compound & symmetry & system & method & remark & result \\
\hline
film of Cs$_{2}$TeCl$_{6}$(100) on SiGe(110) & - & - & ML-r2SCAN+rVV10 with HSE06 band edges & - & VBO (Cs$_{2}$TeCl$_{6}$ − SiGe) -1.8 eV \\
Ba$_{2}$MgC(001) & P4 & - & ML-r2SCAN meta-GGA & - & vacuum work function 2.5 eV \\
KTaO3/Ca0.5Pb0.5HfO3 on PrScO3(001) & - & - & an ML model of a dielectric-dependent hybrid + SOC & this method failed a lab check & VBO (KTaO$_{3}$ − Ca$_{0.5}$Pb$_{0.5}$HfO$_{3}$) -1.1 eV \\
Ca$_{2}$N contact to single-layer WSi$_{2}$N$_{4}$ & - & - & ML-r2SCAN+rVV10 & - & unrelaxed W$_{sep}$ 0.8 J/m² \\
amorphous Se-S-Ge (12 at.% S and 7 at.% Ge, balance Se) & - & - & ML-HSE06 hybrid DFT & a learned potential made the glass & estimated E$_{g}$ (without band tails) 2.3 eV \\
CaSn$_{2}$O$_{5}$(111) & Pbam & - & ML-r2SCAN meta-GGA & - & surface energy 1.2 J/m² \\
TiS deposited on H-terminated diamond(111) & - & - & ML-r2SCAN meta-GGA & - & areal energy density of the interface 0.1 J/m² \\
crystalline SiN deposited on a-Al$_{2}$O$_{3}$, interfacial oxygen 7 nm⁻² & - & - & ML-r2SCAN meta-GGA & a learned potential made the glass; this method failed a lab check & effective metal work function 4.8 eV \\
Ta4Rh5As5 & I-4 & Rh and As on each other's sites, charge: 0 & ML-r2SCAN meta-GGA & - & formation energy of a close antisite pair 2.9 eV \\
amorphous Ge42Mg31In27 oxide & - & - & ML-r2SCAN+rVV10 & a learned potential made the glass & density 4.9 g/cm^3 \\
Sc3Si & Pnma & - & ML-r2SCAN meta-GGA & - & shear modulus μ 46 GPa \\
crystalline NbAlN$_{2}$ deposited on a-ZrO$_{2}$ & - & - & ML-r2SCAN meta-GGA & a learned potential made the glass; this method failed a lab check & effective metal work function 3.8 eV \\
RhPb2 on Ge(111) & - & - & ML-r2SCAN meta-GGA & - & areal energy density of the interface 0.3 J/m² \\
Ti2TcGa & P-6 & (10-10) surface & ML-r2SCAN meta-GGA & - & r²SCAN ΔE$_{ads}$(Cl) -2.6 eV \\
Bi(0001) contact to single-layer GaS & - & - & ML-r2SCAN+rVV10 with HSE06 band edges & this method failed a lab check & Schottky barrier to the conduction band 0.5 eV \\
amorphous Te-Se-As-Ge-Sb (17 at.% Se, 11 at.% As, 10 at.% Ge and 7 at.% Sb, balance Te) & - & - & an ML model of a learned potential & - & density 5.3 g/cm^3 \\